According to ML-r²SCAN, monoclinic RhPd$_{2}$As$_{4}$ (C2/m, monoclinic) has a Drude plasma frequency of 4.25 eV.
According to ML-r2SCAN+rVV10 with HSE06 band edges, a film of AlGaAs$_{2}$(001) (P$\bar{4}$m2) [zincblende (100)] on HfO$_{2}$(001) (P4$_{2}$/nmc) has a VBO (AlGaAs$_{2}$ relative to HfO$_{2}$) of 4.47 eV.
At the ML-DD-r2SCANH with spin-orbit coupling level, orthorhombic Rb$_{2}$Zn$_{3}$S$_{4}$ (Ibam, orthorhombic) shows an estimated E$_{gap}$ of 4.79 eV.
At the ML-r2SCAN+rVV10 level, Pt$_{3}$Sn(111) in contact with NbC(001) (remark: this method failed a lab check) shows an interface separation energy of 2.41 J/m2.